Estimated by a model fitted to DFT

With ML-r2SCAN+rVV10, we obtain for the TaB (010)/CaMg2N2 (10-11) interface (remark: this method failed a lab check: work of separation) a work of interfacial separation of 1.85 J/m².

With ML-r2SCAN+rVV10, we obtain for the LaCuO2 (01-12)/ZnF2 (110) interface a work of interfacial separation of 0.86 J/m².

Calculations on the WSi2 (101)/CoGe2 (110) interface with ML-r2SCAN+rVV10 yield a work of interfacial separation of 3.06 J/m².

Calculations on the AuSn (10-10)/CsICl2 (01-12) interface with ML-r2SCAN+rVV10 (remark: this method failed a lab check: work of separation) yield a work of interfacial separation of 0.62 J/m².

With ML-r2SCAN+rVV10, we obtain for the rhombohedral LaAlO3 (01-12)/KLaO2 (10-14) interface a work of interfacial separation of 1.04 J/m².

With ML-r2SCAN+rVV10, we obtain for the NbAu2 (10-11)/Al (111) interface a work of interfacial separation of 2.93 J/m².

Calculations on the BaAg2 (112)/NaMgAs (101) interface with ML-r2SCAN+rVV10 (remark: this method failed a lab check: work of separation) yield a work of interfacial separation of 0.99 J/m².

Calculations on Cmcm TiSi2(010) on Cmcm Pd3S(001) with ML-r2SCAN+rVV10 yield a work of interfacial separation of 3.36 J/m².

Calculations on Sr(001) on W-ended WC(0001) (tungsten carbide structure) with ML-r2SCAN+rVV10 (remark: this method has passed no lab check, and failed one on pairs that react) yield a work of separation (WoS) of 1.83 J/m².

With ML-r2SCAN+rVV10, we obtain for the Pt (111)/LaPO4 (010) (monazite type) interface (remark: this method failed a lab check: a work of adhesion's change between two substrates) a work of separation (WoS) of 0.7 J/m².

With ML-r2SCAN+rVV10, we obtain for the CuAu3 (100)/LaCuOSe (102) interface (remark: this method failed a lab check: work of separation) a work of interfacial separation of 1.44 J/m².

With ML-r2SCAN+rVV10, we obtain for Pm-3m SmRh(100) on Im-3m V(100) a work of interfacial separation of 5.06 J/m².